# Approximate values from a learned model (not calculations)

When a (010)-oriented AlWN3 surface in Cc, No. 9 is calculated with ML-r²SCAN, the ionization potential (IP) is 5.65 eV.

We ran ML-r2SCAN+rVV10 on the (001) surface of Ac2MgHfTe6 in P21/c and found that its ionization potential (IP) is 5.09 eV.

When a (2-12)-oriented ZnHf2Zr3Sb2O16 surface in P-1, No. 2 is calculated with ML-r²SCAN, the ionization potential (IP) is 7.06 eV.

When a (11-1)-oriented Sr3Ca2Si2N6 surface in C2/c, No. 15 is calculated with ML-r²SCAN, the ionization potential (IP) is 2.25 eV.

When a (22-1)-oriented Sc2Sn2O7 surface in C2/m, No. 12 is calculated with ML-r²SCAN, the ionization potential (IP) is 6.92 eV.

We ran ML-r²SCAN on a (101)-oriented MnAlBO4 surface in Pnma, No. 62 and found that its ionization potential (IP) is 4.40 eV.

We ran ML-r2SCAN+rVV10 on a (101)-oriented GaBAs2 surface in I-42d, No. 122 and found that its ionization potential (IP) is 4.93 eV.

We ran ML-r2SCAN+rVV10 on a (111)-oriented Sr2PdHfO6 surface in Fm-3m, No. 225 and found that its ionization potential (IP) is 4.64 eV.

We ran ML-r2SCAN+rVV10 on a (0001)-oriented Rb3Bi(PO4)2 surface in P-3m1, No. 164 and found that its ionization potential (IP) is 4.85 eV.

When a (010)-oriented K2BeSe2 surface in Ibam, No. 72 is calculated with ML-r2SCAN+rVV10, the ionization potential (IP) is 3.60 eV.

When the (001) surface of Sr3GeO in Pnma is calculated with ML-r²SCAN, the ionization potential (IP) is 1.85 eV.

We ran ML-r2SCAN+rVV10 on a (010)-oriented CdBe2O3 surface in Cc, No. 9 and found that its ionization potential (IP) is 6.19 eV.

When a (100)-oriented Mg2RhHfVO8 surface in C2, No. 5 is calculated with ML-r²SCAN, the ionization potential (IP) is 5.16 eV.

We ran ML-r2SCAN+rVV10 on a (110)-oriented ordered Mg0.5Zn0.5BeTe2 surface in I-4, No. 82 and found that its ionization potential (IP) is 5.67 eV.

We ran ML-r2SCAN+rVV10 on a (02-3)-oriented MgAs2I8 surface in P-1, No. 2 and found that its ionization potential (IP) is 6.31 eV.

When a (10-11)-oriented LaTiO3F surface in P-62c, No. 190 is calculated with ML-r²SCAN, the ionization potential (IP) is 6.42 eV.

We ran ML-r²SCAN on a (0001)-oriented Ti3As4P8O36 surface in R3m, No. 160 and found that its ionization potential (IP) is 8.13 eV.

When a (100)-oriented As2TeSe2 surface in C2/m, No. 12 is calculated with ML-r²SCAN, the ionization potential (IP) is 5.22 eV.

When a (110)-oriented Ba3Nd2Ge3O12 surface in Ia-3d, No. 230 is calculated with ML-r²SCAN (remark: 4f levels left out), the ionization potential (IP) is 4.48 eV.

When a (20-1)-oriented Bi3AlSb12O36 surface in Cm, No. 8 is calculated with ML-r²SCAN, the ionization potential (IP) is 6.98 eV.

We ran ML-GGA-PBEsol on a (010)-oriented SrGe2O3 surface in Cmc2_1, No. 36 and found that its ionization potential (IP) is 4.71 eV.

We ran ML-r2SCAN+rVV10 on a (100)-oriented ordered Rb0.5Li0.5Te surface in P2_1/c, No. 14 and found that its ionization potential (IP) is 3.70 eV.

We ran ML-r2SCAN+rVV10 on a (010)-oriented Ga4GeS7 surface in Pc, No. 7 and found that its ionization potential (IP) is 6.08 eV.

When the (110) surface of HfO2 in P42/mnm is calculated with ML-r2SCAN+rVV10, the ionization potential (IP) is 7.56 eV.

We ran ML-r²SCAN on a (100)-oriented Ca3Ga2N4 surface in C2/c, No. 15 and found that its ionization potential (IP) is 2.41 eV.

We ran ML-r²SCAN on a (101)-oriented BaCu4O5 surface in C2/m, No. 12 and found that its ionization potential (IP) is 4.27 eV.

When a (100)-oriented Na3Y2TiTe6 surface in C2/m, No. 12 is calculated with ML-r2SCAN+rVV10, the ionization potential (IP) is 4.10 eV.

When a (211)-oriented TiRu2O6 surface in P4_2/mnm, No. 136 is calculated with ML-r²SCAN, the ionization potential (IP) is 5.64 eV.

We ran ML-r²SCAN on a (010)-oriented Ba2TaN3 surface in C2/c, No. 15 and found that its ionization potential (IP) is 2.24 eV.

When a (101)-oriented Cd4In7O8F13 surface in P4_12_12, No. 92 is calculated with ML-r²SCAN, the ionization potential (IP) is 6.91 eV.

When the (1-20) surface of Ba2YSb2F in P-1 is calculated with ML-r2SCAN+rVV10, the ionization potential (IP) is 3.48 eV.

When a (010)-oriented Ca3GaN3 surface in Cmcm, No. 63 is calculated with ML-r²SCAN, the ionization potential (IP) is 3.23 eV.